Estimated by a model fitted to DFT

crystal & functional & remark & work of separation [J/m²] \\
\hline
Pmmn Cu3Al(001) on Fm-3m CoSi2(111) & ML-r2SCAN+rVV10 & - & 2.7 \\
V(110) on MoSi2(001) (molybdenum disilicide structure) & ML-r2SCAN+rVV10 & this method has passed no lab check, and failed one on pairs that react & 4.8 \\
CoGa(110) [Pm-3m] on a Cu$_{15}$Si$_4$(110) [I-43d] substrate & ML-r2SCAN+rVV10 & - & 2.9 \\
boron nitride (110) [F-43m] on a SrBi$_2$O$_4$(100) [C2/m] substrate & ML-r2SCAN+rVV10 & - & 0.8 \\
P63/mmc Mo2GaC(0001) on Pnma Cr3C(010) & ML-r2SCAN+rVV10 & - & 6.4 \\
barium peroxide (001) [I4/mmm] on a CaGeN$_2$(001) [I-42d] substrate & ML-r2SCAN+rVV10 & - & 1 \\
strontium bismuth tantalate (100) [Cmc2$_1$] on a zinc germanium arsenide (100) [I-42d] substrate & ML-r2SCAN+rVV10 & - & 0.8 \\
lead(111) coating on orthorhombic perovskite-type lanthanum indate (001) & ML-r2SCAN+rVV10 & this method failed a lab check: a work of adhesion's change between two substrates & 0.7 \\